Estimates from a network trained on simulations for materials that may not exist (not calculations)

ML-HSE06 + spin-orbit coupling gives the Al0.375Ga0.625As–In0.25Al0.5625Ga0.1875As0.4375Sb0.5625 heterointerface, coherently strained to (001)-oriented Si (remark: this method failed a lab check) a conduction band offset (second layer relative to the first layer) of -0.19 eV.
ML-HSE06 predicts that BaEuO2H2I2 (P3m1) has a predicted energy band gap of 2.52 eV.
ML-r2SCAN predicts that MoPt2-type Pt2W has a resistivity ρ at 300 K of 15.2 micro-ohm cm.
ML-r2SCAN with HSE06 band edges predicts that a Co substitutional on Ca in Mg2Ca2GeSi (P4mm) (remark: further charges may be stable) has a (+1/0) thermodynamic transition level above the valence band edge of 0.01 eV.
ML-r2SCAN predicts that the largely disordered La/a-ZrO2 interface (remark: a learned potential made the glass) has an unrelaxed work of separation of 4.24 J/m².
ML-r2SCAN+rVV10 predicts that IrSb3(110) (Im-3) on BaAgP(0001) (P63/mmc) (remark: this method failed a lab check) has a work of separation of 1.28 J/m².
ML-r2SCAN gives a (103) slab of In4Ta2Hf (I4/mmm) a surface energy of 1.37 J/m².
ML-r2SCAN+rVV10 predicts that NaSeO4·3H2O (P63mc) has an effective mass (holes) of 15.1 m₀.